Output of a DFT surrogate for real and hypothetical materials.

In3Pt2Al2 (space group C2/m)
functional: ML-DFT-r2SCAN
imaginary part of the interband dielectric function at 1.5 eV: 26.6

Ta5Mo7 (space group C2/m)
functional: ML-DFT-r2SCAN
imaginary part of the interband dielectric function at 1.5 eV: 30.5

Hf2ScIr (space group Amm2)
functional: ML-DFT-r2SCAN
imaginary part of the interband dielectric function at 1.5 eV: 25.4

Sr4Ti2As5Pt2Rh5 (space group P-3m1)
functional: ML-DFT-r2SCAN
imaginary part of the interband dielectric function at 1.5 eV: 16.9

Pt4AuSi3 (space group Pm)
functional: ML-DFT-r2SCAN
imaginary part of the interband dielectric function at 1.5 eV: 16.1

La4Mg2InGa11Ru (space group P21/m)
functional: ML-DFT-r2SCAN
imaginary part of the interband dielectric function at 1.5 eV: 33.5

CaYNi2Si4 (space group P3)
functional: ML-DFT-r2SCAN
imaginary part of the interband dielectric function at 1.5 eV: 15.4

VMo2Ge (space group P42/mmc)
functional: ML-DFT-r2SCAN
imaginary part of the interband dielectric function at 1.5 eV: 39.2

Nb2Ni6Ir (space group C2/m)
functional: ML-DFT-r2SCAN
imaginary part of the interband dielectric function at 1.5 eV: 38.9

CaPdNi2Ga (space group I4)
functional: ML-DFT-r2SCAN
imaginary part of the interband dielectric function at 1.5 eV: 22.8

TiTaCuPt (space group P4mm)
functional: ML-DFT-r2SCAN
imaginary part of the interband dielectric function at 1.5 eV: 29.6

Zr2Ru3Zn2 (space group C2/m)
functional: ML-DFT-r2SCAN
imaginary part of the interband dielectric function at 1.5 eV: 29.8

La3CoCa2Sn3 (space group P-62m)
functional: ML-DFT-r2SCAN
imaginary part of the interband dielectric function at 1.5 eV: 19.5

Zr2Pd3Zn4 (space group Cmce)
functional: ML-DFT-r2SCAN
imaginary part of the interband dielectric function at 1.5 eV: 26.7

Sr6Ag3Sb4Au8 (space group I-42d)
functional: ML-r2SCAN+rVV10
imaginary part of the interband dielectric function at 1.5 eV: 14.8

YIr2C4 (space group I4/mmm)
functional: ML-DFT-r2SCAN
imaginary part of the interband dielectric function at 1.5 eV: 11.1

Ca2Hf3CuAl4 (space group P-4m2)
functional: ML-DFT-r2SCAN
imaginary part of the interband dielectric function at 1.5 eV: 25.1

Fe3Cu3In2 (space group Pmmm)
functional: ML-DFT-r2SCAN
imaginary part of the interband dielectric function at 1.5 eV: 21.9

Co2Be9B (space group P63cm)
functional: ML-DFT-r2SCAN
imaginary part of the interband dielectric function at 1.5 eV: 22.4

Zr4In3Ga (space group P4/mmm)
functional: ML-DFT-r2SCAN
imaginary part of the interband dielectric function at 1.5 eV: 17.8

PrPd3Si2 (space group P6/mmm)
functional: ML-DFT-r2SCAN
imaginary part of the interband dielectric function at 1.5 eV: 13.6

Sc9Ti3As4Pt4 (space group P-43m)
functional: ML-DFT-r2SCAN
imaginary part of the interband dielectric function at 1.5 eV: 19.5

Pt4AuS8 (space group F-43m)
functional: ML-DFT-r2SCAN
imaginary part of the interband dielectric function at 1.5 eV: 5.71

Co8RhS8 (space group Fm-3m)
functional: ML-DFT-r2SCAN
imaginary part of the interband dielectric function at 1.5 eV: 28.0